{"formula": "SbP5O14", "sg": "Pnma", "xc": "ML-DFT-r2SCAN", "remark": "without LO-TO splitting", "highest zone-center phonon [cm⁻¹]": 1420}
{"formula": "monoclinic As2Se3(010)/tetragonal ZnSnAs2(110) interface", "xc": "ML-r2SCAN+rVV10 with HSE06 band edges", "valence offset (film less substrate) [eV]": -0.77}
{"formula": "glassy Ta–Ba–Ti–Zr–O (17 at.% Ta, 8.7 at.% Ba, 4 at.% Ti, 3.7 at.% Zr and 66.6 at.% O)", "xc": "ML-DFT-r2SCAN", "remark": "a learned potential made the glass", "static dielectric constant": 17.5}
{"formula": "tetragonal Sn(101)", "sg": "P43212, #96", "xc": "ML-DFT-r2SCAN", "ionization energy [eV]": 4.65}
{"formula": "orthorhombic MgAsO2Br(010)", "sg": "Cmcm, #63", "xc": "ML-DFT-r2SCAN", "ionization energy [eV]": 6.78}
{"formula": "NiSb2/c-BN(110) Schottky contact", "xc": "ML-r2SCAN with HSE06 band edges", "remark": "this method failed a lab check", "electron barrier [eV]": 2.60}
{"formula": "glassy B–Ba–Hf–O (21.5 at.% B, 15.6 at.% Ba, 5.1 at.% Hf and 57.9 at.% O)", "xc": "ML-r2SCAN+rVV10", "remark": "a learned potential made the glass", "density [g/cm³]": 4.67}
{"formula": "SrSnO3/LaYO3 on SrSnO3(001)", "xc": "an ML model of a dielectric-dependent hybrid+SOC", "remark": "this method failed a lab check", "hole barrier from the first layer into the second [eV]": -0.66}
{"formula": "monoclinic Na(H2AsO4)2·2H2O", "sg": "P21/c, #14", "xc": "ML-r2SCAN+U+rVV10", "formation energy [eV per atom]": -1.28}
{"formula": "triclinic Pt4Cu5Al", "sg": "P-1, #2", "xc": "ML-DFT-r2SCAN", "bulk modulus [GPa]": 200}
{"formula": "PbTiO3/K0.5Na0.5TaO3 on Ba0.5Ca0.5TiO3(001)", "xc": "an ML model of a dielectric-dependent hybrid+SOC", "remark": "this method failed a lab check", "electron barrier from the first layer into the second [eV]": 0.29}
{"formula": "rhombohedral Cr2Nb2O11", "sg": "R3m, #160", "xc": "ML-r2SCAN+U+rVV10", "bulk modulus [GPa]": 51.3}